Machine-learning estimates, not calculations

{"compound": "HoHg(110) (Pm-3m) grown on HfO2(100) (Pca21)", "method": "surrogate r²SCAN+rVV10", "remark": "this method failed a lab check: work of separation", "separation work [J/m²]": 1.9}
{"compound": "TbTe(100) (Fm-3m) grown on ZnGa2Te4(100) (I-4)", "method": "surrogate r²SCAN+rVV10", "remark": "this method failed a lab check: work of separation", "separation work [J/m²]": 0.7}
{"compound": "V(100) (Im-3m) grown on Cu3Al(001) (Pmmn)", "method": "surrogate r²SCAN+rVV10", "separation work [J/m²]": 3.4}
{"compound": "V3Ge(100) (Pm-3n) grown on Co(111) (Fm-3m)", "method": "surrogate r²SCAN+rVV10", "separation work [J/m²]": 4.3}
{"compound": "MgAu(111) (Pm-3m) grown on SrSn(111) (Cmcm)", "method": "surrogate r²SCAN+rVV10", "separation work [J/m²]": 1.5}
{"compound": "TiSe2(0001) (P-3m1) grown on MgV2O6(10-1) (C2/m)", "method": "surrogate r²SCAN+rVV10", "remark": "this method failed a lab check: work of separation", "separation work [J/m²]": 0.3}
{"compound": "Ti2N(110) (P42/mnm) grown on BaS(100) (Fm-3m)", "method": "surrogate r²SCAN+rVV10", "remark": "this method failed a lab check: work of separation", "separation work [J/m²]": 1.3}
{"compound": "I41/amd Mo2N(101) on Pm-3m BaZrO3(110)", "method": "surrogate r²SCAN+rVV10", "remark": "this method failed a lab check: work of separation", "separation work [J/m²]": 2}
{"compound": "P63/mmc Zr(10-11) on Pnma FeB(110)", "method": "surrogate r²SCAN+rVV10", "separation work [J/m²]": 4.2}
{"compound": "NiAl(110) on MoN(10−11) (δ-MoN structure)", "method": "surrogate r²SCAN+rVV10", "remark": "this method has passed no lab check, and failed one on pairs that react", "ideal work of separation (W_sep) [J/m²]": 3.6}
{"compound": "Ni(110) (Fm-3m) grown on NaErS2(0001) (R-3m)", "method": "surrogate r²SCAN+rVV10", "remark": "this method failed a lab check: work of separation", "separation work [J/m²]": 1.1}
{"compound": "Ir(111) (Fm-3m) grown on Pt2Ge(10-10) (P-62m)", "method": "surrogate r²SCAN+rVV10", "separation work [J/m²]": 3.7}